formula & space group & theory & plasma frequency [eV] \\
\hline
Ta4Ti2CoTe5Se & P4mm & ML-r2SCAN & 2.19 \\
intermetallic Fe₅Pd₂ & R3̄m & ML-r2SCAN & 6.07 \\
Ti3VNi2 & P4/mmm & ML-r2SCAN & 3.22 \\
SrNi₄Si₆ (strontium nickel silicide) & I4̄2m & ML-r2SCAN & 3.86 \\
La₈Y₂SiMo & I4/mmm & ML-r2SCAN & 2.53 \\
Nb₄AuC₂Po & P6̄m2 & ML-r2SCAN & 3.73 \\
Y₈Hf₂W₃N₁₂ (yttrium hafnium tungsten nitride) & P4₂/m & ML-r2SCAN & 2.53 \\
BaTi3Cu6Te8Se & P4/mmm & ML-r2SCAN & 0.80 \\
intermetallic HfTiPdLa & P4mm & ML-r2SCAN & 3.48 \\
Pd2SbGe & P21/m & ML-r2SCAN & 5.36 \\
intermetallic Sr₈PtAg₂ & C2/m & ML-r2SCAN & 2.18 \\
intermetallic TiV₅Pd₂ & P4̄m2 & ML-r2SCAN & 2.25 \\